# Learned estimates of DFT results for real and hypothetical materials (not first-principles results)

ML-r²SCAN predicts that amorphous Si74Zr15Ca11 oxide (remark: a learned potential made the glass) has a zero-frequency dielectric constant of 6.28.
ML-r²SCAN gives amorphous Sn52In21Si18Zn9 oxide (remark: a learned potential made the glass) a zero-frequency dielectric constant of 12.9.
ML-r²SCAN gives Hf0.62Zr0.21Ta0.13Si0.04O2.06 glass (remark: a learned potential made the glass) a zero-frequency dielectric constant of 19.4.
ML-r²SCAN gives amorphous Si89Ti11 oxide (remark: a learned potential made the glass) a zero-frequency dielectric constant of 4.30.
ML-r²SCAN predicts that amorphous In75Sn14Ga8Ge3 oxide (remark: a learned potential made the glass) has a zero-frequency dielectric constant of 15.5.
ML-r²SCAN gives In0.29Ge0.27Te0.23Se0.21 glass (remark: a learned potential made the glass) a zero-frequency dielectric constant of 27.6.
ML-r²SCAN predicts that Ga0.38Sn0.38Zn0.24O1.57 glass (remark: a learned potential made the glass) has a zero-frequency dielectric constant of 13.5.
ML-r²SCAN gives amorphous Mo42Al39W19 oxide (remark: a learned potential made the glass) a zero-frequency dielectric constant of 8.5.
ML-r²SCAN gives amorphous In44Zn34Al15Ga7 oxide (remark: a learned potential made the glass) a zero-frequency dielectric constant of 13.6.
ML-r²SCAN gives amorphous B74Lu11H8La7 oxide (remark: a learned potential made the glass) a zero-frequency dielectric constant of 6.63.
ML-r²SCAN predicts that amorphous Si87Ti13 oxide (remark: a learned potential made the glass) has a zero-frequency dielectric constant of 4.46.
ML-r²SCAN predicts that In0.52Sr0.26Ga0.13W0.09O1.5 glass (remark: a learned potential made the glass) has a zero-frequency dielectric constant of 15.0.
ML-r²SCAN gives amorphous Al48La29Nb23 oxide (remark: a learned potential made the glass) a zero-frequency dielectric constant of 16.6.
ML-r²SCAN gives amorphous Si46Ti28Pb26 oxide (remark: a learned potential made the glass) a zero-frequency dielectric constant of 12.2.
ML-r²SCAN predicts that Zr0.6Ga0.17Ge0.15W0.08O2 glass (remark: a learned potential made the glass) has a zero-frequency dielectric constant of 17.4.
ML-r²SCAN gives amorphous Ta41Bi38Sb21 oxide (remark: a learned potential made the glass) a zero-frequency dielectric constant of 21.8.